Surrogate-model predictions

When the bct In (001)/cubic GaP (100) interface is calculated with ML-estimated r2SCAN+rVV10 (remark: this method failed a lab check: work of separation), the work of separation per unit area is 1.38 J/m^2.
We ran ML-estimated r2SCAN+rVV10 on the rhombohedral Bi3Se4 (0001)/cubic antiperovskite Na3OCl (100) interface (remark: this method failed a lab check: work of separation) and found that its work of separation per unit area is 0.36 J/m^2.
We ran ML-estimated r2SCAN+rVV10 on Cu (001) on a X1 oxyorthosilicate-structured La2SiO5 (−101) substrate (remark: this method failed a lab check: a work of adhesion's change between two substrates) and found that its interface separation energy is 1.01 J/m^2.
When the tetragonal Ta3B2 (110)/tetragonal TaO2 (100) interface is calculated with ML-estimated r2SCAN+rVV10, the work of separation per unit area is 2.94 J/m^2.
We ran ML-estimated r2SCAN+rVV10 on the tetragonal Nb5Ge3 (110)/CsCl-type TiRe (110) interface and found that its work of separation per unit area is 4.84 J/m^2.
We ran ML-estimated r2SCAN+rVV10 on P63/m Nb3S4(11-20) on Fm-3m NiSi2(111) and found that its work of separation per unit area is 0.98 J/m^2.
We ran ML-estimated r2SCAN+rVV10 on the body-centered cubic Ra (100)/wolframite-type InNbO4 (110) interface (remark: this method failed a lab check: work of separation) and found that its work of separation per unit area is 2.29 J/m^2.
We ran ML-estimated r2SCAN+rVV10 on Fm-3m LiI(100) on Pm-3m BaSnO3(110) and found that its work of separation per unit area is 0.86 J/m^2.
When the columbite-type MgNb2O6 (100)/chalcopyrite CuBS2 (103) interface is calculated with ML-estimated r2SCAN+rVV10, the work of separation per unit area is 0.83 J/m^2.
When the NiAs-type RhTe (10-11)/hexagonal LaGa2 (0001) interface is calculated with ML-estimated r2SCAN+rVV10, the work of separation per unit area is 2.9 J/m^2.
We ran ML-estimated r2SCAN+rVV10 on the MAX-phase Zr2InN (0001)/rhombohedral RbHoO2 (0001) interface (remark: this method failed a lab check: work of separation) and found that its work of separation per unit area is 0.51 J/m^2.
When the B1 HoS (100)/tetragonal MgAs4 (100) interface is calculated with ML-estimated r2SCAN+rVV10 (remark: this method failed a lab check: work of separation), the work of separation per unit area is 1.03 J/m^2.
We ran ML-estimated r2SCAN+rVV10 on the γ-Ni (110)/cubic Nb3Pt (111) interface and found that its work of separation per unit area is 4.53 J/m^2.
We ran ML-estimated r2SCAN+rVV10 on the orthorhombic Mo2C (010)/tetragonal Pt2Si (101) interface and found that its work of separation per unit area is 3.66 J/m^2.
We ran ML-estimated r2SCAN+rVV10 on the PuBr3-type DyCl3 (001)/orthorhombic InS (100) interface and found that its work of separation per unit area is 0.28 J/m^2.
We ran ML-estimated r2SCAN+rVV10 on the hexagonal TaB2 (10-12)/trigonal CuScS2 (11-20) interface (remark: this method failed a lab check: work of separation) and found that its work of separation per unit area is 2.64 J/m^2.